| Compound | Symmetry | Case | Functional | Result |
|---|---|---|---|---|
| Sb$_{2}$CuNbO$_{6}$ | P2$_{1}$/c | - | ML-DFT-r2SCAN | effective mass of holes 4 mₑ |
| tricalcium tungstate (Ca$_{3}$WO$_{6}$) | P2$_{1}$/c | (11$\bar{3}$) surface plane | ML-DFT-r2SCAN | surface energy γ 1.2 J/m2 |